# Machine-learning estimates for known or invented materials

Nb2HfYb4Ca2O15 (P2, No. 3) was studied in ML-r2SCAN meta-GGA, where its bulk modulus equals 153 GPa.
Within ML-r²SCAN+rVV10, CuCo4Pd2Te12 (C2) is found to have a predicted band gap of 0.00 eV.
Within ML-r2SCAN meta-GGA, the (100) face of Y-Tc compound YTc2 (I4/mmm, No. 139) is found to have a work function of 3.46 eV.
Within ML-HSE06 + SOC, the InGaAs (In fraction 0.4375)–AlAsSb (Sb fraction 0.1875) heterointerface grown on Ge(110) (remark: this method failed a lab check) is found to have an electron barrier from the first layer into the second of 0.24 eV.
the Ti(0001)/rutile-structured SiO2(100) interface was studied in ML-r²SCAN+rVV10 with HSE06 band edges, where its electron barrier equals 2.87 eV.
Cd3SiHgPt4 (Pm-3m, No. 221) was studied in ML-r2SCAN meta-GGA, where its formation energy equals -0.35 eV/atom.
Within ML-r²SCAN+rVV10, the Pb(111)/Ta-ended Ta2AlC(0001) interface (remark: this method failed a lab check) is found to have a work of separation of 2.73 J/m².
Within ML-r2SCAN meta-GGA, the (010) face of platinum gallium oxide PtGaO4 (Cmmm, No. 65) is found to have a surface energy of 0.74 J/m2.